A fitted model's guesses for possibly hypothetical materials (not simulated directly)

ML-DFT (r2SCAN) run on amorphous lanthanum silicon aluminum oxide (La0.42Si0.3Al0.28O1.65) (remark: a learned potential made the glass) finished: estimated gap with tail states = 4.39 eV
ML-r²SCAN+rVV10 run on amorphous magnesium lanthanum oxide (Mg0.55La0.45O1.225) (remark: a learned potential made the glass) finished: density = 4.94 g/cm³
ML-hybrid DFT (HSE06) run on C14H16N2 (P-1) finished: estimated band gap = 3.84 eV
ML-hybrid DFT (HSE06) run on orthorhombic Te2SO7 (Pmn2_1), Cr atom occupying a Te lattice site (Cr_Te) (remark: further charges may be stable) finished: transition level above valence band (+1/0) = 0.87 eV
ML-DFT (r2SCAN) run on cubic SrCaAl4 (F-43m) finished: bulk modulus = 55 GPa
ML-r²SCAN with HSE06 band edges run on NaTlCu2F8 (I422), Cu on F's site (remark: further charges may be stable) finished: transition level above valence band (0/-1) = 3.99 eV
ML-DFT (r2SCAN) run on orthorhombic Zr2Fe2GeSi (Pmma) finished: bulk modulus = 143 GPa
ML-DFT (r2SCAN) run on monoclinic CoRhIr2 (C2/m), (40-1) surface plane finished: surface energy = 2.47 J/m²
ML-r²SCAN with HSE06 band edges run on orthorhombic AgPS (Pnma), N atom occupying a S lattice site (N_S) (remark: further charges may be stable) finished: transition level above valence band (0/-1) = 0.14 eV
an ML model of a dielectric-dependent hybrid + SOC run on β-AlGaO3–β-Al1.5Ga0.5O3 heterointerface grown on β-AlIn0.5Ga0.5O3(−201) (remark: this method failed a lab check) finished: electron barrier from the first layer into the second = 0.37 eV
ML-DFT (r2SCAN) run on GaSb (F-43m), (210) surface finished: surface energy = 0.72 J/m²
ML-r²SCAN+rVV10 run on film of Ru(10-10) on ScSe(100) (remark: this method failed a lab check) finished: work of separation = 2.90 J/m²
ML-r²SCAN with HSE06 band edges run on MgAuInS2 (P4mm), S on Au's site (remark: further charges may be stable) finished: transition level above valence band (0/-1) = 0.68 eV
ML-DFT (r2SCAN) run on a-SiAlLaON (25.4 at.% Si, 8.2 at.% Al, 2.1 at.% La, 59.7 at.% O and 4.5 at.% N) (remark: a learned potential made the glass) finished: formation energy = -2.85 eV/atom
ML-r²SCAN+rVV10 run on R-3m Y2C(0001) on I23 Bi12SiO20(110) (remark: this method failed a lab check) finished: work of separation = 3.78 J/m²
ML-DFT (r2SCAN) run on Y3Ta9Al4O23 (R-3) finished: bulk modulus = 178 GPa
ML-DFT (r2SCAN) run on 6H-SiC(000-1)–YPt3 interface finished: interface energy = 0.89 J/m²
ML-r²SCAN+U run on monoclinic InWO4 (P2_1/c) finished: hole mass = 2.87 m_e
ML-DFT (r2SCAN) run on orthorhombic MgSb2O4 (Pnnm) finished: formation energy = -1.87 eV per atom
ML-DFT (r2SCAN) run on cubic Al (Im-3m), dilute Mo impurity finished: heat of solution from its element = -0.77 eV
ML-DFT (r2SCAN) run on tetragonal Co7Ni2Al (P4/nmm) finished: formation energy = -0.08 eV per atom
ML-r²SCAN+rVV10 run on orthorhombic CdV4O11 (Cmcm), (010) surface plane finished: ionization energy = 8.85 eV
ML-r²SCAN+rVV10 run on monoclinic Ge (C2/m), dilute Ba impurity finished: heat of solution from its element = 1.52 eV
ML-DFT (r2SCAN) run on RbAsS2 (Cc) finished: electronic permittivity by r2SCAN = 4.06